Neural-network predictions for possibly hypothetical materials (not simulated directly):

Task: estimate the ML-r²SCAN result for Hf10Ir7 in P-31m.
Answer: ε2^inter(1.25 eV) 28

Q: What does ML-r²SCAN give for ThPdAl3 in I4/mcm?
A: The ε2^inter(1.25 eV) is 29.

Task: estimate the ML-r²SCAN+rVV10 result for Sr6PN in C2/m.
Answer: ε2^inter(1.25 eV) 6

Task: estimate the ML-r²SCAN result for Sc6Ga2Ni3S in P4/mmm.
Answer: ε2^inter(1.25 eV) 17

Q: What does ML-r²SCAN give for Ni3RhSi2 in Pmc2_1?
A: The ε2^inter(1.25 eV) is 30.

Q: What does ML-r²SCAN give for Tb2NiPdC4 in P6/mmm?
A: The ε2^inter(1.25 eV) is 16.

Q: What does ML-r²SCAN give for Y3CoAl3 in Cmcm?
A: The ε2^inter(1.25 eV) is 28.

Q: What does ML-r²SCAN give for Ca2Cu2RuRh4 in C2/m?
A: The ε2^inter(1.25 eV) is 44.

Q: What does ML-r²SCAN give for Mg3HfRu2 in P4/mmm?
A: The ε2^inter(1.25 eV) is 23.

Task: estimate the ML-r²SCAN result for CaMgRu in R3.
Answer: ε2^inter(1.25 eV) 28

Q: What does ML-r²SCAN give for Hf2CrAl in P4/mmm?
A: The ε2^inter(1.25 eV) is 20.

Task: estimate the ML-r²SCAN result for La8PdIn2 in C2.
Answer: ε2^inter(1.25 eV) 40

Q: What does ML-r²SCAN give for PdIrZn4 in C2/m?
A: The ε2^inter(1.25 eV) is 20.

Task: estimate the ML-r²SCAN result for HfCr7Mo2 in P2_1/m.
Answer: ε2^inter(1.25 eV) 35

Q: What does ML-r²SCAN give for CoMn2Ge4 in C2/m?
A: The ε2^inter(1.25 eV) is 26.

Q: What does ML-r²SCAN give for Be4Al8CrIn in P3m1?
A: The ε2^inter(1.25 eV) is 59.

Task: estimate the ML-r²SCAN result for NiFeSe6 in P-1.
Answer: ε2^inter(1.25 eV) 16

Q: What does ML-r²SCAN give for RhPd2Au in P6_3/mmc?
A: The ε2^inter(1.25 eV) is 39.

Task: estimate the ML-r²SCAN result for Sr3La3In8 in I-42m.
Answer: ε2^inter(1.25 eV) 30

Q: What does ML-r²SCAN give for CaPt3O in I4mm?
A: The ε2^inter(1.25 eV) is 30.

Q: What does ML-r²SCAN give for ZrAu4Zn2Al in R-3m?
A: The ε2^inter(1.25 eV) is 30.

Q: What does ML-r²SCAN+rVV10 give for Sr4NiBi12Pd3 in Pc?
A: The ε2^inter(1.25 eV) is 33.

Q: What does ML-r²SCAN give for HfMg3NiAu4 in P2/c?
A: The ε2^inter(1.25 eV) is 32.

Task: estimate the ML-r²SCAN result for ZrMn2P2 in I4/mmm.
Answer: ε2^inter(1.25 eV) 29

Q: What does ML-r²SCAN give for Hf2Ti2Nb2NiSb in P1?
A: The ε2^inter(1.25 eV) is 38.

Q: What does ML-r²SCAN give for Ti2TlGa3Sn4 in P-3m1?
A: The ε2^inter(1.25 eV) is 40.

Task: estimate the ML-r²SCAN+rVV10 result for Sn3GeBi4Te10Au in P2/m.
Answer: ε2^inter(1.25 eV) 47

Q: What does ML-r²SCAN give for Ba5Mg6AlZn6 in P4/mmm?
A: The ε2^inter(1.25 eV) is 24.

Q: What does ML-r²SCAN give for Ca4Au3Ga in Pmm2?
A: The ε2^inter(1.25 eV) is 19.

Q: What does ML-r²SCAN give for Hf2TaCo2 in Immm?
A: The ε2^inter(1.25 eV) is 39.

Task: estimate the ML-r²SCAN result for LaZrGe3 in P6_3/mmc.
Answer: ε2^inter(1.25 eV) 25

Q: What does ML-r²SCAN give for Na4Au2HfSi in Cccm?
A: The ε2^inter(1.25 eV) is 19.